Machine-learning estimates for known or invented materials (not calculations)

Compound & Space group & System & Theory & Result \\
\hline
CuCr3Se5 & Pna21 & (100) surface & ML-r²SCAN & r²SCAN adsorption energy of H 0.00 eV \\
LaPdIn$_4$ & Cmcm & (150) surface & an ML model of the study of adsorption in HSE06 (starting from r²SCAN's structures) & hybrid-DFT (HSE06) adsorption energy for *Cl -1.89 eV \\
WSn$_2$ & P6$_2$22 & (10$\bar{1}$1) surface & ML-r²SCAN & r²SCAN adsorption energy of H -0.59 eV \\
Y$_3$Rh$_7$Pd$_2$ & Pmmm & (010) surface & ML-RPBE & H adsorption energy (RPBE) -0.70 eV \\
ZrTa$_3$W$_4$ & Im$\bar{3}$m & (321) surface & ML-RPBE & C adsorption energy (RPBE) 0.48 eV \\
TaMoRe2 & Fddd & (011) surface & ML-RPBE & C adsorption energy (RPBE) 0.96 eV \\
PdTe$_3$ & P2/m & (100) surface & ML-r²SCAN & ΔE$_{ads}$(CO) at the r²SCAN level -0.12 eV \\
V$_2$C & P$\bar{3}$m1 & (0001) surface & ML-BEEF-vdW, on RPBE's structures & O adsorption energy (BEEF-vdW) -2.66 eV \\
Ti & P6$_3$/mmc & (10$\bar{1}$1) surface & an ML model of the study of adsorption in HSE06 (starting from r²SCAN's structures) & ΔE$_{ads}$(OH) at the HSE06 level -2.75 eV \\
VCoMo$_4$ & P4/mmm & (311) surface & ML-r²SCAN & r²SCAN adsorption energy of S -3.31 eV \\
La4Se3S & R-3m & (01-15) surface & ML-RPBE & N adsorption energy (RPBE) -0.07 eV \\
V$_5$Mn$_6$Al & Immm & (100) surface & ML-r²SCAN & r²SCAN adsorption energy of S -3.05 eV \\